A fitted model's guesses for materials that may not exist:

With ML-r2SCAN, we obtain for AlN(0001) with a Hf₃Si₂ overlayer an areal energy density of the interface of 2.16 J m-2.